Learned estimates of DFT results

1. tetragonal Co₂YLaSb₂P₂Se₂ [No. 123], (001) facet: ML-DFT (r2SCAN) work function Φ 5.00 eV